A fitted model's guesses.

With ML-r2SCAN, quasi-harmonic to first order, we obtain for orthorhombic GdScO3 an average linear CTE at 300 K (r2SCAN) of 7 ppm/K.

Calculations on CHOF3 (Cmc21) with ML-DFT (r2SCAN) yield a high-frequency dielectric constant of 1.9.

Calculations on Gd3NbO7(100) contacted by AlTi4N3(0001) with ML-r2SCAN+rVV10 with HSE06 band edges (remark: this method failed a lab check; 4f levels left out) yield a barrier height Φ_Bn of 0.4 eV.

With ML-r2SCAN+D3, we obtain for glassy Ga–Si–Se (26 at.% Ga, 36 at.% Si and 38 at.% Se) (remark: a learned potential made the glass) a formation energy per atom (ΔE_f) of -0.3 eV atom⁻¹.

With ML-DFT (r2SCAN), we obtain for Cs4Ga3Cu7Te2S8 (Ibam) a B_0 of 27 GPa.

With ML-DFT (r2SCAN), we obtain for ScZrAuAg (P4mm) an estimated band-gap energy of 0.0 eV.

Calculations on an InAs1−xSbx (x = 0.25)/In0.625Ga0.375As0.875Sb0.125 heterostructure grown on InAs(001) with ML-HSE06+SOC (remark: this method failed a lab check) yield a valence-band offset (first layer minus the second layer) of 0.1 eV.

Calculations on FeGe on ZnTe(001) with ML-DFT (r2SCAN) yield an interfacial energy of 1.6 J m⁻².

With ML-DFT (r2SCAN), we obtain for the (101) surface of MoPd3Pt12 (P4/mmm) a workfunction of 5.2 eV.

With ML-DFT (r2SCAN), we obtain for LaNi3 on top of In2AsP(110) an interfacial energy of -1.2 J m⁻².

With ML-r2SCAN+U, we obtain for Ba3Mn3InCo2O12 (P2/c) a CBM effective mass of 4 m_e.

Calculations on SiN2 (I-4m2) with ML-DFT (r2SCAN) yield an elastic shear modulus of 185 GPa.

Calculations on Nb6In2Si5Te8Mo3 (Pmmm) with ML-r2SCAN+rVV10 yield an elastic shear modulus of 33 GPa.

Calculations on In8BiRhN (Cm) with ML-DFT (r2SCAN) yield an E_form of -0.1 eV atom⁻¹.

With ML-RPBE, we obtain for the Ta2CrSi6 (0001) surface (P6_222) an energy of adsorption of OOH (GGA-RPBE) of 2.5 eV.

With ML-r2SCAN+rVV10, we obtain for Fm-3m Fe3Si(100) on I-42d SiO2(001) (remark: this method failed a lab check) a W_sep of 2.1 J m⁻².

Calculations on F on Se's site in ScSe5 (P-1) (in the growth that favours it most) with ML-r2SCAN with HSE06 band edges (remark: further charges may be stable) yield a defect formation energy E^f for a mid-gap Fermi level of 1.1 eV.

With ML-r2SCAN+rVV10, we obtain for bilayer TaTe2S7 (remark: this method failed a lab check) a work of separation W_sep of 0.28 J m⁻².

Calculations on Ni3P2O8 (P-3m1) (at 300 K) with ML-r2SCAN+rVV10 yield a lattice contribution to thermal conductivity in the isotopically pure limit of 9 W/mK.

With ML-DFT (r2SCAN), we obtain for KLa12Sn2DyO24 (R-3) a B_0 of 112 GPa.

With ML-DFT (r2SCAN), we obtain for MgScZn3Au5 (Imm2) an intraband plasma frequency of 6.0 eV.

Calculations on Al14VRu8 (P6_3/mmc) with ML-DFT (r2SCAN) yield an estimated band-gap energy of 0.0 eV.

Calculations on Pd2Ga on top of Si(110), with Ga segregation with ML-r2SCAN with HSE06 band edges (remark: this method failed a lab check) yield a barrier height Φ_Bn of 0.6 eV.

Calculations on a ZnxMg1−xS (x = 0.25)/ZnS1−xSex (x = 0.375) heterostructure grown on Zn0.8125Cd0.1875S(110) with ML-HSE06+SOC (remark: this method failed a lab check) yield a valence-band offset (first layer minus the second layer) of -1.0 eV.